Surrogate-model predictions

## quartz-type GeO2, N_i defect and the Cu-on-Ge substitution side by side
estimated HSE06 results
complex binding energy for total charge -2: 2.38 eV

## BeO, Au_i, q = +1, wurtzite
ML-estimated HSE06 results
migration enthalpy: 0.72 eV

## monoclinic HfO2, complex of a calcium atom occupying a hafnium site and iron on the hafnium site
ML-estimated HSE06 results
remark: shallow levels aren't counted
E_C − ε(-2/-3): 3.89 eV

## germanium, In_Ge-Li_Ge pair
ML-HSE06 results
remark: shallow levels aren't counted
thermodynamic 0/-1 level above the valence band: 0.1 eV

## wurtzite GaN, F at a site normally held by N in the first coordination shell of Se at a site normally held by N
ML-estimated HSE06 results
remark: shallow levels aren't counted
thermodynamic charge transition level (+3/+1) from the valence band: 1.95 eV

## zinc-blende InP, 1NN complex of O on the P sublattice with a single Cr interstitial
ML-estimated HSE06 results
binding energy with the Fermi level at the valence band's top: -0.44 eV

## 4H-SiC, Mn interstitial paired with the C_Si substitutional defect at nearest-neighbour distance
ML-HSE06 results
binding energy (positive if they attract) (C_Si(0) + Mn_i(+2) → C_Si–Mn_i(+2)): 1.96 eV

## monoclinic ZrO2 (P21/c), silver at a zirconium site paired with antimony at a zirconium site
estimated HSE06 results
energy released by the reaction Ag_Zr(0) + Sb_Zr(+1) → Ag_Zr–Sb_Zr(+1): 0.28 eV